Neural-network predictions for known or invented materials

[ML-r2SCAN, quasi-harmonic to first order] Li4RhGa2 (space group R-3m): direction-averaged linear expansion coefficient αL(300 K) computed with the r2SCAN functional = 27 10⁻⁶/K
[ML-r2SCAN+D3] Se-As glass (39 at.% As, balance Se) (remark: a learned potential made the glass): formation energy per atom = 0.0 eV per atom
[an ML model of a dielectric-dependent hybrid + spin-orbit coupling] LaGaO3/Ba0.5Pb0.5Zr0.75Ti0.25O3 interface, strained to Ba0.5Pb0.5TiO3 (001) (remark: this method failed a lab check): conduction-band edge of the second layer above that of the first layer = -1.3 eV
[an ML model of the study of a defect (r2SCAN, against HSE06's band edges)] CaTiO3 (space group Pnma), interstitial H (remark: further charges may be stable): defect formation energy for a midgap Fermi level, minimized over the allowed atomic chemical potentials = 0.1 eV
[ML-r²SCAN] Cs3Ce2AcSe6 (space group C2/m) (remark: without LO-TO splitting): maximum zone-center phonon frequency (no LO-TO splitting) = 168 1/cm
[ML-r²SCAN] NpNa2TeO7 (space group Ama2, no. 40): me* = 9 m0
[ML-r2SCAN+U] CrV2TiO10 (space group Pmn2_1, no. 31): heat of formation = -2.3 eV per atom
[ML-r²SCAN] WZrO5 (space group C2/c, no. 15): heat of formation = -2.8 eV per atom